Neural-network predictions (not simulated directly):

ML-r2SCAN+rVV10 run on triclinic PdAs₂ (P1̄, no. 2), temperature: 300 finished: r2SCAN-BTE orientationally averaged lattice thermal conductivity at 300 K in the isotopically pure limit = 18 W m-1 K-1
ML-r2SCAN meta-GGA run on monoclinic Cs₄RbSiBiAs₂ (P2₁/m, no. 11), temperature: 300 finished: r2SCAN-BTE orientationally averaged lattice thermal conductivity at 300 K in the isotopically pure limit = 0.25 W m-1 K-1
ML-r2SCAN meta-GGA run on orthorhombic Na₂SbSO₄F₃ (Cmce, no. 64), absolute temperature 300 K finished: k_L (no isotope scattering) = 0.9 W m-1 K-1
ML-r2SCAN+rVV10 run on orthorhombic SnS (Pnma, no. 62) finished: r2SCAN-BTE orientationally averaged lattice thermal conductivity at 300 K in the isotopically pure limit = 2.5 W m-1 K-1
ML-r2SCAN meta-GGA run on monoclinic Sn₃Ca₂₂Sb₂O₃₃ (C2, no. 5), absolute temperature 300 K finished: k_L (no isotope scattering) = 6 W m-1 K-1
ML-r2SCAN meta-GGA run on tetragonal RhAlMgS₄ (I4/mmm, no. 139), absolute temperature 300 K finished: k_L (no isotope scattering) = 17 W m-1 K-1
ML-r2SCAN meta-GGA run on orthorhombic Rh₂HgO₄ (Pnma, no. 62), absolute temperature 300 K finished: k_L (no isotope scattering) = 12 W m-1 K-1
ML-r2SCAN meta-GGA run on trigonal Be₂SeO (P3m1, no. 156), absolute temperature 300 K finished: k_L (no isotope scattering) = 71 W m-1 K-1
ML-r2SCAN meta-GGA run on monoclinic RbNbO₂(SeO₄)·H₂O (P2₁/c, no. 14) finished: r2SCAN-BTE orientationally averaged lattice thermal conductivity at 300 K in the isotopically pure limit = 1.0 W m-1 K-1
ML-r2SCAN+U+rVV10 run on trigonal GeI₂ (P3̄m1, no. 164), absolute temperature 300 K finished: k_L (no isotope scattering) = 1.4 W m-1 K-1
ML-r2SCAN meta-GGA run on Ca7H12I2 (P-6), at 300 K finished: k_L (no isotope scattering) = 5 W m-1 K-1
ML-r2SCAN+rVV10 run on tetragonal GaInAl₄P₆ (I4̄m2, no. 119), temperature: 300 finished: r2SCAN-BTE orientationally averaged lattice thermal conductivity at 300 K in the isotopically pure limit = 35 W m-1 K-1
ML-r2SCAN+rVV10 run on monoclinic Sn₂Zn₃Ge₄Se₁₅ (C2/c, no. 15) finished: r2SCAN-BTE orientationally averaged lattice thermal conductivity at 300 K in the isotopically pure limit = 1.3 W m-1 K-1
ML-r2SCAN meta-GGA run on tetragonal ordered BaZr₀.₇₅Ti₀.₂₅TeO₂ (P4mm, no. 99), absolute temperature 300 K finished: k_L (no isotope scattering) = 4 W m-1 K-1
ML-r2SCAN meta-GGA run on monoclinic WAl₂HfBaO₉ (P2₁, no. 4), absolute temperature 300 K finished: k_L (no isotope scattering) = 2.6 W m-1 K-1
ML-r2SCAN meta-GGA run on monoclinic Ag₂PS₃ (Cc, no. 9) finished: r2SCAN-BTE orientationally averaged lattice thermal conductivity at 300 K in the isotopically pure limit = 0.4 W m-1 K-1
ML-r2SCAN+U run on monoclinic CaBa₂O₄ (P2₁/c, no. 14), absolute temperature 300 K finished: k_L (no isotope scattering) = 1.4 W m-1 K-1
ML-r2SCAN meta-GGA run on cubic Tl₁₂Si₅O₁₆ (I23, no. 197), temperature: 300 finished: r2SCAN-BTE orientationally averaged lattice thermal conductivity at 300 K in the isotopically pure limit = 0.5 W m-1 K-1
ML-r2SCAN meta-GGA run on TlInZr2(BO3)4 (R-3), temperature: 300 finished: r2SCAN-BTE orientationally averaged lattice thermal conductivity at 300 K in the isotopically pure limit = 1.9 W m-1 K-1
ML-r2SCAN meta-GGA run on monoclinic SnMgSe₂ (Cm, no. 8), absolute temperature 300 K finished: k_L (no isotope scattering) = 2.1 W m-1 K-1
ML-r2SCAN+rVV10 run on Ag3PO4 (P-3m1), at 300 K finished: k_L (no isotope scattering) = 1.0 W m-1 K-1
ML-r2SCAN meta-GGA run on BaSb2MnS5 (R-3m), at 300 K finished: k_L (no isotope scattering) = 1.0 W m-1 K-1
ML-r2SCAN meta-GGA run on triclinic Sc₄Eu₃O₉ (P1, no. 1), temperature: 300 finished: r2SCAN-BTE orientationally averaged lattice thermal conductivity at 300 K in the isotopically pure limit = 4 W m-1 K-1
ML-r2SCAN+U run on orthorhombic MnMgGeO₄ (Pnma, no. 62), absolute temperature 300 K finished: k_L (no isotope scattering) = 6 W m-1 K-1